Properties predicted by machine learning for possibly hypothetical materials

When the (010) surface plane of Hf2Cu3Ni3O10 (Cm, monoclinic) (from the bulk band edges) is calculated with ML-r²SCAN+U, the ionization potential is 5.40 eV.
We ran ML-DFT-r2SCAN on amorphous SiLaOxNy (Si:La = 72:28, O:N = 72:28) (remark: a learned potential made the glass) and found that its E_form is -2.58 eV/atom.